At the ML-HSE06, on the structure from r²SCAN+rVV10 level, monoclinic BaZn₈TeAs₂Se₁₃ (space group P2/m, no. 10) shows an ion-clamped dielectric constant from the HSE06 hybrid functional of 7.64.
According to ML-r2SCAN meta-GGA, tetragonal HgZn₃Se₄ (space group I-42m, no. 121) has an ε_elec from r2SCAN of 7.40.
At the ML-HSE06, on the structure from HSEsol level, trigonal K₃P₄O₁₀(BO₃) (space group P3, no. 143) shows an ion-clamped dielectric constant from the HSE06 hybrid functional of 2.24.
At the ML-HSE06 hybrid DFT level, rhombohedral Ba₂MoO₅ (space group R3m, no. 160) shows an optical dielectric constant of 3.58.
At the ML-r2SCAN meta-GGA level, BaCuSeF (space group P4/nmm) shows an optical dielectric constant of 5.46.
According to ML-HSE06 hybrid DFT, monoclinic Mn₃Cr(TaO₄)₄ (space group Pm, no. 6) has an optical dielectric constant of 4.90.
At the ML-r2SCAN meta-GGA level, tetragonal PrTeF (space group P4/nmm, no. 129) shows an ε_elec from r2SCAN of 7.46.
According to ML-r2SCAN meta-GGA, Li3Mg8Ga4AgTe16 (space group I-4) has an ε_elec from r2SCAN of 5.97.
At the ML-HSE06 hybrid DFT level, orthorhombic BaPbAl₄B₄O₁₄ (space group Amm2, no. 38) shows an optical dielectric constant of 2.68.
According to ML-r2SCAN meta-GGA, orthorhombic RaCuScTe₃ (space group Cmcm, no. 63) has an ε_elec from r2SCAN of 9.5.
At the ML-r2SCAN meta-GGA level, Na3H5S4O16 (space group P-1) shows an ε_elec from r2SCAN of 2.20.
According to ML-r2SCAN meta-GGA, Na3Bi7O9Se3 (space group P63) has an ε_elec from r2SCAN of 5.98.
At the ML-r2SCAN meta-GGA level, monoclinic Lu₂Zr₂O₇ (space group C2/m, no. 12) shows an optical dielectric constant of 3.55.
According to ML-r²SCAN and r²SCAN+rVV10, SrYCuSe3 (space group P21/m) has an optical dielectric constant of 6.44.
At the ML-HSE06 hybrid DFT level, Ge2SiS6 (space group C2/m) shows an optical dielectric constant of 5.46.
At the ML-r2SCAN meta-GGA level, orthorhombic Cd₃AsBr₃ (space group Cmc2₁, no. 36) shows an ε_elec from r2SCAN of 4.80.
According to ML-r2SCAN meta-GGA, monoclinic Ca₂Ti₃O₈ (space group C2/m, no. 12) has an optical dielectric constant of 4.49.
At the ML-r2SCAN meta-GGA level, rhombohedral Li₂Sb₄O₁₁ (space group R-3c, no. 167) shows an optical dielectric constant of 3.74.
According to ML-HSE06 hybrid DFT, cubic CaIn₂O₄ (calcium indate) (space group Fd-3m, no. 227) has an optical dielectric constant of 3.49.
At the ML-HSE06 hybrid DFT level, BaCuBTe3 (space group P21) shows an optical dielectric constant of 6.81.
At the ML-HSE06 hybrid DFT level, tetragonal N₂₄H₂₀BCs (space group I-42m, no. 121) shows an optical dielectric constant of 2.44.
At the ML-HSE06 hybrid DFT level, Ca3MgO4 (space group P-1) shows an optical dielectric constant of 3.32.
According to ML-HSE06 hybrid DFT, rhombohedral LiBa₃TaO₆ (space group R-3c, no. 167) has an optical dielectric constant of 3.74.
At the ML-HSE06 hybrid DFT level, Ba7Ni9As2Se13 (space group P-1) shows an optical dielectric constant of 8.00.
According to ML-r²SCAN+rVV10 and HSE06, triclinic C₁₄H₁₄CoS₂O₈ (space group P-1, no. 2) has an optical dielectric constant of 3.02.
According to ML-r2SCAN meta-GGA, orthorhombic Sc₆As₄S₃₉ (space group C222, no. 21) has an ε_elec from r2SCAN of 4.77.
At the ML-r²SCAN and r²SCAN+rVV10 level, monoclinic Ba₂Ti₃S₈ (space group C2/m, no. 12) shows an optical dielectric constant of 8.1.
According to ML-r²SCAN+U and HSE06, tetragonal Cs₂KMoCl₆ (space group I4/mmm, no. 139) has an optical dielectric constant of 2.80.
At the ML-r²SCANh level, monoclinic C₃H₇N₃O₅ (space group C2/c, no. 15) shows an optical dielectric constant of 2.46.
At the ML-r2SCAN meta-GGA level, triclinic Li₃Y₁₂Ag₉Sn₄S₃₂ (space group P1, no. 1) shows an ε_elec from r2SCAN of 6.26.
At the ML-r2SCAN meta-GGA level, Sc8Sn6Sb2O29 (space group Fd-3m) shows an ε_elec from r2SCAN of 4.34.
At the ML-PBEsol+U level, rhombohedral CaCoZr₂O₆ (space group R-3, no. 148) shows an optical dielectric constant of 4.50.